The ML-estimated fundamental band gap of Pr4S3O4 is close to 2.5 eV.

The ML-estimated thermal conductivity λ of SrBiPbO₃F is close to 0.8 W/m·K.